Estimates for ideal, clean interfaces

Fm-3m BaSe(100) covered by I4/mcm Cr5B3(001) by ML-r2SCAN+rVV10 (remark: this method failed a lab check: work of separation) → interfacial work of separation 1.59 J/m²
C2/m Ga2O3(100) covered by I4/mmm In(110) by ML-r2SCAN+rVV10 (remark: this method failed a lab check: work of separation) → interfacial work of separation 0.45 J/m²